TiMoN2 (space group #44) / ML-r²SCAN / ΔEf -1.26 eV atom⁻¹
Na4Co7(PO4)6 (space group #8) / ML-r2SCAN+U and HSE06 / ε∞ 2.83
Ag2MgSiTeSe3 (space group #8), neutral missing selenium atom (VSe), Se-rich limit / ML-r2SCAN+rVV10 / formation energy 2.18 eV
Cs2Pt4Zn3 (space group #72), (010) surface plane / ML-r²SCAN / specific surface energy 0.29 J m⁻²
Y2CrSi10 (space group Pbam) / ML-r²SCAN / shear modulus 69 GPa
film of Cu(111) on HfSiO4(101) (zircon type) / ML-r2SCAN+rVV10 (remark: this method failed a lab check) / W_sep 1.09 J m⁻²
YCo2Si4 (space group #166) / ML-r²SCAN / electrical resistivity at 300 K 16.7 micro-ohm cm
a-Sb0.36Si0.33As0.18Te0.13 / ML-r²SCAN (remark: a learned potential made the glass) / total dielectric constant (electronic + ionic) 22.6
a-Te0.44Sb0.41Ga0.15 / an ML model of a learned potential / density (d) 5.82 g/cm3
BaPd6Ag6 (space group P2/m) / ML-r²SCAN / shear modulus 36.4 GPa
Cu3Ag2Ca4 (space group C2/m) / ML-r²SCAN / ħω_p 4.58 eV
a-Ge0.42Zn0.33Ta0.25O1.79 / ML-r2SCAN+rVV10 (remark: a learned potential made the glass) / ΔEf -2.09 eV atom⁻¹
a-Ti0.75Ge0.14Nb0.11O2.06 / ML-r2SCAN+rVV10 (remark: a learned potential made the glass) / ΔEf -3.02 eV atom⁻¹
SnGeO4 (space group #65), substitutional cobalt on the germanium site (CoGe) / an ML model of the study of a defect (r2SCAN, against HSE06's band edges) (remark: further charges may be stable) / E_form (mid-gap Fermi level, growth conditions favoring the defect) 1.24 eV
RbLuS2 (space group #166) / ML-HSE06 / predicted band-gap energy 3.27 eV
AuPdF4 (space group #14), (100) surface plane / ML-r2SCAN+U / ionization energy 7.21 eV
double perovskite Ca3WO6(010)/monoclinic La2Si2O7(011) heterojunction / ML-r2SCAN+rVV10 with HSE06 band edges / valence-band offset (film minus the substrate) -0.11 eV
SrNi3Si (space group #129), migration of the nickel interstitial, path: the easiest / ML-r2SCAN on a learned potential's paths / barrier height for migration 0.60 eV
wurtzite-stannite Cu2ZnSiS4(010)/cubic CdTe(110) heterojunction / ML-r2SCAN+rVV10 with HSE06 band edges / valence-band offset (film minus the substrate) -0.17 eV
orthorhombic CuTe(001)/hexagonal BeO(10-10) contact / ML-r2SCAN+rVV10 with HSE06 band edges (remark: this method failed a lab check) / barrier height ΦBn 5.58 eV
AlH14C9N2Cl3 (space group #2), temperature: 300 / ML-r2SCAN+rVV10 / directionally averaged lattice thermal conductivity κl at room temperature for a monoisotopic composition (Peierls–Boltzmann equation, r2SCAN) 1.44 W m-1 K-1
K2TeO4 (space group #139) / ML-HSE06 / predicted band-gap energy 3.15 eV
Ga2SnBr6 (space group R3) / ML-r2SCAN+rVV10 / conduction-band effective mass 0.91 mₑ
H6Al2N (space group #225), (110) surface plane / ML-PBEsol / workfunction 3.69 eV